Values estimated by a neural network for possibly hypothetical materials (not simulated directly):

With ML-hybrid DFT (HSE06), we obtain for monoclinic Rb₉Nb₄Tl₃O₁₆ (Pm, No. 6) an optical permittivity ε_opt of 2.96.

With ML-HSE06, on the structure from r2SCAN+U, we obtain for hexagonal Ti₂VCoAs₂O₁₂ (P6₃, No. 173) an optical permittivity ε_opt of 4.87.